Estimated by a model fitted to DFT

estimated HSE06 predicts that the Ga-Ni pair (Ga_N–Ni_Ga) in wurtzite GaN (remark: shallow levels aren't counted) has a transition level above valence band (+1/0) of 1.88 eV. estimated HSE06 gives the Mn-Sn pair (Mn_Hf–Sn_Hf) in monoclinic HfO2 (remark: shallow levels aren't counted) a transition level above valence band (+1/0) of 1.12 eV. ML-estimated HSE06 predicts that Li on Ga's site next to Na on Ga's site in β-Ga2O3 in C2/m (remark: shallow levels aren't counted) has a transition level above valence band (-2/-3) of 2.38 eV. ML-HSE06 predicts that W on In's site next to W on In's site in bixbyite In2O3 in Ia-3 (remark: shallow levels aren't counted) has a transition level above valence band (+5/+4) of 1.85 eV. ML-estimated HSE06 predicts that the Se-K pair (Se_Si–K_i) in diamond cubic Si (remark: shallow levels aren't counted) has a transition level above valence band (+2/+1) of 0.24 eV. ML-estimated HSE06 gives F on N's site next to S on N's site in Si2N2O in Cmc21 (remark: shallow levels aren't counted) a transition level above valence band (+3/+1) of 2.08 eV. surrogate HSE06 gives the Ba-S pair (Ba_Al–S_N) in 2H-AlN (remark: shallow levels aren't counted) a transition level above valence band (+1/0) of 1.22 eV. ML-predicted HSE06 predicts that the Al-Cu pair (Al_Mg–Cu_Mg) in MgO in Fm-3m (remark: shallow levels aren't counted) has a transition level above valence band (+1/0) of 3.26 eV. estimated HSE06 predicts that the Cr-Fe pair (Cr_i–Fe_i) in zinc-blende Si0.5Ge0.5 (an ordered alloy) (remark: shallow levels aren't counted) has a transition level above valence band (+2/+1) of 0.28 eV. ML-predicted HSE06 predicts that the Nb-Cu pair (Nb_Al–Cu_i) in alpha-Al2O3 in R-3c (remark: shallow levels aren't counted) has a transition level above valence band (+3/+2) of 3.25 eV. ML-estimated HSE06 predicts that S on N's site next to Si on N's site in beta-Si3N4 in P63/m (remark: shallow levels aren't counted) has a transition level above valence band (0/-2) of 4.8 eV. estimated HSE06 predicts that the In-Co pair (In_Zr–Co_i) in monoclinic ZrO2 in P2_1/c (remark: shallow levels aren't counted) has a transition level above valence band (-1/-2) of 4.91 eV. estimated HSE06 predicts that the Br-W pair (Br_Te–W_Cd) in zinc-blende CdTe in F-43m (remark: shallow levels aren't counted) has a transition level above valence band (+3/+2) of 0.24 eV. ML-HSE06 predicts that the Ga-I pair (Ga_Si–I_C) in 4H-SiC in P6_3mc (remark: shallow levels aren't counted) has a transition level above valence band (+1/0) of 2.39 eV. ML-HSE06 gives the Na-vacancy pair (Na_B–V_B) in c-BN (remark: shallow levels aren't counted) a transition level above valence band (+1/0) of 0.6 eV. ML-HSE06 gives Si on O's site next to interstitial K in cubic Sc2O3 in Ia-3 (remark: shallow levels aren't counted) a transition level above valence band (+1/0) of 3.43 eV. ML-HSE06 gives the F-Mn pair (F_O–Mn_i) in rutile GeO2 (remark: shallow levels aren't counted) a transition level above valence band (+3/+2) of 1.91 eV. ML-estimated HSE06 predicts that F on As's site next to interstitial Cu in CuAu-I ordered InGaAs2 in P-4m2 (an ordered alloy) (remark: shallow levels aren't counted) has a transition level above valence band (+3/+1) of 0.07 eV. ML-HSE06 gives the N-Te pair (N_O–Te_O) in α-quartz SiO2 (remark: shallow levels aren't counted) a transition level above valence band (+3/+2) of 0.28 eV. ML-estimated HSE06 predicts that the K-S pair (K_Sn–S_O) in alpha-SnO (remark: shallow levels aren't counted) has a transition level above valence band (0/-1) of 0.34 eV. ML-predicted HSE06 predicts that Na on W's site next to Zr on W's site in 2H-WSe2 in P63/mmc (remark: shallow levels aren't counted) has a transition level above valence band (-1/-2) of 0.81 eV. ML-predicted HSE06 gives the C-Ti pair (C_W–Ti_W) in tungstenite (WS2) in P6_3/mmc (remark: shallow levels aren't counted) a transition level above valence band (0/-1) of 0.04 eV. ML-estimated HSE06 predicts that Fe on Zr's site next to In on Hf's site in HfZrO4 in Pc (an ordered alloy) (remark: shallow levels aren't counted) has a transition level above valence band (+2/+1) of 0.33 eV. estimated HSE06 gives the C-vacancy pair (C_O–V_O) in hexagonal La2O3 (remark: shallow levels aren't counted) a transition level above valence band (+6/+4) of 2.65 eV. ML-estimated HSE06 predicts that the N-W pair (N_As–W_B) in cubic BAs in F-43m (remark: shallow levels aren't counted) has a transition level above valence band (0/-1) of 1.44 eV.